None of the values below was calculated or measured; each is a machine-learned estimate of what the named method would yield. Some random noise has been added.

Question: For W(110) on SrO-ended cubic perovskite-type SrTiO3(001) with F at a dose of 4.9e14 cm^-2 between them (remark: this method failed a lab check: a work of adhesion's change between two substrates), what is the relaxed work of separation in estimated r2SCAN+rVV10? Answer: 1.4 J/m2.
Turning to the Bi(0001)/Mo-ended rhombohedral MoB2-type MoB2(0001) interface with 1.00 ML of F (remark: not checked against measurements), the estimated r2SCAN interfacial work of separation (both surfaces relaxed, impurity retained by the one that binds it more strongly) amounts to about 0.70 J/m2.
If you need the relaxed interfacial work of separation for Ni(111) in contact with PtCoO2(01-12) (delafossite structure) across an interface containing N at a dose of 8.7e14 cm^-2 (remark: not checked against measurements), estimated r2SCAN gives 1.5 J/m2.
The estimated r2SCAN impurity-modified work of separation for the Na(110)-on-fluorite-type SrF2(111) interface carrying S at a dose of 1.3e15 cm^-2 (remark: not checked against measurements) is 0.5 J/m2.
We report the estimated r2SCAN+rVV10 interfacial work of separation (both surfaces relaxed, impurity retained by the one that binds it more strongly) for Pd(001)/ZrO2(-111) (baddeleyite structure) with 1.4e15 atoms/cm² of B between film and substrate (remark: this method failed a lab check: a work of adhesion's change between two substrates) as 1.5 J/m2.
When the NiAl(110)/FeB-type TiB(101) junction incorporating H at an areal density of 10.1 nm^-2 (remark: not checked against measurements) is treated with estimated r2SCAN, the work of separation (relaxed, with the impurity staying on whichever surface gives the lower energy) is 1.1 J/m2.
For an overlayer of CuAu(101) on CrB-type TaB(111) with C at 0.88 monolayer coverage at the buried interface (remark: this method has passed no lab check, and failed one on pairs that react), we find the estimated r2SCAN+rVV10 work of separation (relaxed, with the impurity staying on whichever surface gives the lower energy) to be about 1.6 J/m².
For Au(111) on C49-type TiSi2(001) with Ti at a dose of 5.1e14 cm^-2 where the two meet (remark: this method has passed no lab check, and failed one on pairs that react), the interfacial work of separation at the estimated r2SCAN+rVV10 level of theory is 2.84 J/m².
